These calculated values have been blurred a little, so none is exact

4H-SiC (P63mc), Al_Si-P_C complex by approximate HSE06 → binding energy (positive if they attract) (between neutral defects) 3.72 eV
monoclinic HfO2, In in place of one Hf atom next to Si on the Hf site by approximate HSE06 (remark: some electrons of In_Hf–Si_Hf(-2) may be the host's own) → ε(-1/-2) − E_V 5.43 eV
wurtzite GaN (P63mc), Sc_Ga-Zn_Ga pair by approximate HSE06 → binding energy at E_F = the valence band's top 0.26 eV
LaAlO3 (R-3c), beryllium migration by the interstitial mechanism, rhombohedral, charge +2 by approximate r2SCAN → migration enthalpy (in all three dimensions) 1.28 eV
GeO2 (P42/mnm), Zr(Ge) diffusing via V(Ge), q = -4, rutile by approximate HSE06 → kinetic barrier to long-range diffusion (along [1 1 0]) 3.51 eV
θ-Al2O3, first-neighbour pair formed by N on the O sublattice and the N_O substitutional defect by approximate HSE06 → +3/+2 ionization level above the VBM 1.79 eV
monoclinic ZrO2 (P21/c), first-neighbour pair formed by the Ga-on-Zr substitution and an extra F atom between lattice sites by approximate HSE06 (remark: the host may rearrange around F_i(0); F_i can rearrange into a lower defect) → binding energy, neutral complex from neutral partners 2.63 eV
silicon, single C interstitial as a nearest neighbour of an interstitial C atom by approximate HSE06 → ε(0/-1) − E_V 0.97 eV